Machine-learning estimates, not calculations

estimated r2SCAN+rVV10 run on Ti3SiC2(0001) [P63/mmc]/LaGa2(10-11) [P6/mmm] stack finished: work of separation = 2.91 J/m²
estimated r2SCAN+rVV10 run on Ti2N(210) [P42/mnm]/ErMg(110) [Pm-3m] stack finished: work of separation = 2.69 J/m²
estimated r2SCAN+rVV10 run on Pm-3m LaMg(100) on Fm-3m ZrC(100) finished: work of separation = 1.78 J/m²
estimated r2SCAN+rVV10 run on Ti(0001) on YF3(010) (β-YF3 structure) (remark: this method failed a lab check: a work of adhesion's change between two substrates) finished: work of separation = 0.93 J/m²